{"compound": "RaGaAlTe4", "space_group": "P4/nbm", "method": "ML-r²SCAN+rVV10", "predicted volume deformation potential of the minimum direct band gap [eV]": 0.92}
{"compound": "CsLaHgTe3", "space_group": "Cmcm", "method": "ML-r²SCAN+rVV10", "bandgap calculated with spin–orbit coupling (SOC) [eV]": 1.24}